Machine-learned estimates follow: all values approximate what the named method would give, and none is a calculation or measurement. Some random noise has been added.

[surrogate r2SCAN+rVV10] The film-substrate work of separation (including relaxation, with the impurity remaining on the surface where it is more stable) for the Mo(110)/berlinite-type AlPO4(10-12) interface with C at a dose of 6.7e14 cm^-2 (remark: this method failed a lab check: a work of adhesion's change between two substrates) is 0.78 J/m2.
[surrogate HSE06] The neutral-state binding energy for a pair of adjacent defects in BN (P63/mmc) comprising a single B interstitial and Br on the N sublattice is 5.1 eV.
Here the pair stabilization energy (energy saved by combining two neutral defects into a neutral complex) for the first-neighbour pair formed by the Y_Sn substitutional defect and a single Br atom replacing O in SnO (P4/nmm) is given by surrogate HSE06 as 0.1 eV.
If you need the binding energy (drop in energy from two distant neutral defects to one neutral pair) for one P atom in place of a host Ga atom as a nearest neighbour of Se at a site normally held by O in Ga2O3 (C2/m), surrogate HSE06 gives -0.58 eV.
Surrogate HSE06 predicts the binding energy (cost of moving the two defects far apart, all species neutral) for the nearest-neighbour configuration of a single Co interstitial and a single S interstitial in Si2N2O to be 3.67 eV.
The table lists the surrogate r2SCAN best-site segregation energy for the Mg-on-Si substitution at an interface site in the NbRh3/Si(001) stack (remark: an idealized interface) as -3.2 eV.
Result for Te on the Si sublattice placed at the ZrMo2-on-Si(111) interface (remark: an idealized interface), surrogate r2SCAN level, interfacial segregation energy (energy at the preferred interface site, taking the semiconductor interior as zero): -2.01 eV.
According to surrogate HSE06, the neutral complex binding energy for one Mn atom in an interstitial position with C occupying one N site as its nearest neighbour in bulk hexagonal BN equals about 3.9 eV.
The surrogate HSE06 prediction for the pair binding energy of a defect pair in SiGe, ordered as zinc blende (the real alloy is random) with the Cu_Ge substitutional defect next to an extra Au atom between lattice sites (remark: all defects neutral) is about 1.63 eV.
Q: What is the surrogate HSE06 binding energy for Pd occupying one Cd site and one Zn atom in an interstitial position in adjacent positions in the CdTe (F-43m) lattice (remark: all defects neutral)? A: about 2.1 eV.
The predicted minimum segregation energy (interface minus semiconductor interior, at the most favourable site) for interstitial W at the boundary between Si(110) and a film of PtAl2 (relaxed from COD 9009032) (remark: an idealized interface), using surrogate r2SCAN, is -3.2 eV.
At the surrogate r2SCAN level, the relaxed interfacial work of separation for the Al(111)/C49-type HfSi2(101) stack with C at 11.4 atoms per nm² between the layers (remark: not checked against measurements) is 1.4 J/m2.
The segregation energy (energy change on moving the dopant from inside the semiconductor to its most stable interface site) obtained with surrogate r2SCAN for interstitial Na at the interface between Zr2Rh and Ge(111) (remark: an idealized interface) is about -1.0 eV.
Entry for the V_Zn defect with Hf at a site normally held by Zn as its nearest neighbour in zinc-blende ZnTe (remark: all defects neutral): surrogate HSE06 binding energy = about 2.74 eV.
In the case of Br on the Si sublattice with Co at an interstitial site as its nearest neighbour in SiGe, ordered as zinc blende (the real alloy is random), the neutral binding energy (referenced to the two isolated neutral defects, positive if pairing is favoured) from surrogate HSE06 is 1.3 eV.
The surrogate HSE06 value of the neutral-pair binding energy (positive when the pair is more stable than its separate neutral parts) for the Cr_Ge substitutional defect immediately neighbouring one P atom in place of a host Ge atom in SiGe, ordered as zinc blende (the real alloy is random) is 1.39 eV.
For an interstitial Nb atom held at a dopant-vacancy complex of composition Se4V in Ge (Fd-3m) (remark: all defects neutral), the interstitial-to-cluster binding energy at the surrogate HSE06 level of theory is about 1.71 eV.
Entry for In substituting for Si in the interfacial region of Ni2Ga3 (relaxed from COD 7221118)/Si(001) (remark: an idealized interface): surrogate r2SCAN interfacial dopant segregation energy = -1.36 eV.
